Q: What does ML-DFT (r2SCAN) give for Zr$_6$Co$_5$Ir (Cmmm, No. 65)?
A: The width of hyperbolic range is 0.000 eV.

Task: estimate the ML-DFT (r2SCAN) result for Ba$_3$Mg$_2$In (P4/mmm, No. 123) (remark: probably metallic, and in good metals electrons carry most of the heat).
Answer: minimum lattice thermal conductivity 0.311 W/(m K)

Q: What does ML-DFT (r2SCAN) give for TlAs3O8 (P21/m)?
A: The isochoric specific heat at 298 K is 0.383 J/(g K).

Task: estimate the ML-r²SCAN with spin–orbit coupling result for Ag$_2$BeSiTe$_3$Se (Cm, No. 8).
Answer: r2SCAN gap with the coupling 0.65 eV

Q: What does ML-r²SCAN with HSE06 band edges give for the V$_{Hf}$ defect in HfTiO$_4$ (P2/c, No. 13) (at the defect's most favorable μ limit) (remark: further charges may be stable)?
A: The formation energy with Fermi level at valence band top (charge +2) is 4.72 eV.

Task: estimate the ML-DFT (r2SCAN) result for Y$_{29}$Se$_5$ (P$\bar{6}$2m, No. 189).
Answer: cohesive energy 4.44 eV/atom

Task: estimate the ML-DFT (r2SCAN) result for ReNi6B2Rh2 (P31m).
Answer: lead of parallel spins over the best other order 0 meV per magnetic atom

Q: What does ML-r²SCAN+rVV10 give for a W(110)/YB$_6$(111) stack?
A: The spacing is 1.67 Å.